At the ML-r²SCAN level, the (11-2) surface plane of NbSbO5 (C2/c) shows a r²SCAN adsorption energy of OH of 0.98 eV.

At the ML-r²SCAN level, the (001) surface of Cu2Ge (P4/nmm) shows a r2SCAN-calculated hydrogen adsorption energy ΔE_H of 0.20 eV.

According to ML-RPBE, the (10-10) surface plane of MnAu3Bi2Zn2 (P-3m1) has an E_ads(H) from RPBE of 0.16 eV.

At the ML-RPBE level, the (20-1) surface plane of ZrTa5C2 (C2/m) shows an E_ads(N) from RPBE of -2.52 eV.

At the ML model of the study of adsorption in HSE06+D4 (starting from r2SCAN's structures) level, the (01-12) surface plane of LiOsO3 (R-3) shows an energy of adsorption of CO from the D4-corrected HSE06 hybrid functional of -1.33 eV.

According to an ML model of the study of adsorption in HSE06+D4 (starting from r2SCAN's structures), the (101) surface plane of Rh5AuZn6 (Immm) has an adsorption energy ΔE_F calculated with HSE06+D4 of -0.29 eV.

According to an ML model of the study of adsorption in HSE06+D4 (starting from r2SCAN+rVV10's structures), the (101) surface plane of zircon-type TaBO4 has an adsorption energy ΔE_O calculated with HSE06+D4 of 3.50 eV.

According to an ML model of the study of adsorption in HSE06 (starting from r2SCAN's structures), the (001) surface of Li11Ti10V7Bi2O38 (Cc) has a H2O adsorption energy (HSE06) of -0.83 eV.

At the ML-RPBE level, the (210) surface plane of ScCoIrAl (F-43m) shows an E_ads(H) from RPBE of -0.74 eV.

At the ML model of the study of adsorption in HSE06+D4 (starting from r2SCAN's structures) level, the (110) surface plane of Ta2ReRu (Fm-3m) shows an energy of adsorption of NH3 from the D4-corrected HSE06 hybrid functional of -1.43 eV.

At the ML model of the study of adsorption in HSE06 (starting from r2SCAN's structures) level, the (010) surface plane of LiBS2 (Pna21) shows a DFT-HSE06 adsorption energy of atomic sulfur of 1.01 eV.

At the ML-RPBE level, the (102) surface of Ba4BiTe3 (I4/mmm) shows a ΔE_ads(OOH) at the RPBE level of 2.99 eV.

At the ML-r²SCAN level, the (01-15) surface plane of SnAg (R-3m) shows a r2SCAN-calculated nitrogen adsorption energy ΔE_N of 1.29 eV.

According to an ML model of the study of adsorption in HSE06+D4 (starting from r2SCAN's structures), the (001) surface plane of Pd8AgTe2 (C2/m) has an energy of adsorption of OH from the D4-corrected HSE06 hybrid functional of 0.86 eV.

At the ML model of the study of adsorption in HSE06 (starting from r2SCAN's structures) level, the (212) surface plane of Ti4Ru5Ge (P4/mmm) shows a DFT-HSE06 adsorption energy of atomic hydrogen of -1.05 eV.

According to ML-RPBE, the (0001) surface plane of Nd3Mg8 (R-3m) has an E_ads(H) from RPBE of -0.51 eV.

At the ML model of the study of adsorption in HSE06+D4 (starting from r2SCAN's structures) level, the (101) surface plane of ZrIn2Ga (I4/mmm) shows an adsorption energy ΔE_H calculated with HSE06+D4 of -0.26 eV.

According to an ML model of the study of adsorption in HSE06 (starting from r2SCAN's structures), the (001) surface plane of Be2GaSnSb4P4Ru2 (P1) has a DFT-HSE06 adsorption energy of atomic sulfur of -0.56 eV.

At the ML model of the study of adsorption in HSE06 (starting from r2SCAN+rVV10's structures) level, the (311) surface of Zn2I5Cl (C2) shows a DFT-HSE06 adsorption energy of atomic hydrogen of 0.52 eV.

According to an ML model of the study of adsorption in HSE06+D4 (starting from r2SCAN's structures), the (010) surface plane of LiCa2TcN4 (Pmn21) has an adsorption energy ΔE_S calculated with HSE06+D4 of -0.68 eV.

At the ML-RPBE level, the (0001) surface plane of GeNb4Se8 (P63/mmc) shows an E_ads(H) from RPBE of -0.02 eV.

According to an ML model of the study of adsorption in HSE06+D4 (starting from r2SCAN+rVV10's structures), the (20-1) surface of NiSnSe3 (C2/m) has an energy of adsorption of CO from the D4-corrected HSE06 hybrid functional of -0.21 eV.

At the ML-RPBE level, the (111) surface plane of Ni shows a ΔE_ads(OH) at the RPBE level of 0.05 eV.

According to ML-RPBE, the (211) surface plane of Y6Sc6GaCo2Sb3 (I4/mmm) has a ΔE_ads(OH) at the RPBE level of -2.48 eV.

At the ML model of the study of adsorption in HSE06+D4 (starting from r2SCAN's structures) level, the (112) surface plane of In2Fe4AgGe3 (P-4m2) shows an adsorption energy ΔE_S calculated with HSE06+D4 of -1.62 eV.

At the ML-RPBE level, the (001) surface of Ca2Sc3GaCu12 (P4/mmm) shows an E_ads(O) from RPBE of -1.59 eV.

According to ML-BEEF-vdW, on RPBE's structures, the (10-17) surface plane of FePd5 (R32) has an adsorption energy ΔE_ads of COOH calculated with the BEEF-vdW functional of -0.63 eV.

According to ML-r²SCAN, the (001) surface plane of KTa3O8 (Pmmn) has a r2SCAN-calculated sulfur adsorption energy ΔE_S of 1.38 eV.

At the ML-RPBE level, the (110) surface of Ta2V3Cr4Si20W (I4/mmm) shows an E_ads(H) from RPBE of -0.22 eV.

According to an ML model of the study of adsorption in HSE06+D4 (starting from r2SCAN's structures), the (10-10) surface plane of LaPt2In3 (P6/mmm) has an energy of adsorption of CO from the D4-corrected HSE06 hybrid functional of -1.33 eV.

At the ML-BEEF-vdW, on RPBE's structures level, the (10-1) surface plane of HfTa2W4 (P-1) shows an adsorption energy ΔE_O calculated with the BEEF-vdW functional of -2.50 eV.

At the ML-RPBE level, the (110) surface plane of CdBe2Te3 (Cc) shows an E_ads(S) from RPBE of 0.27 eV.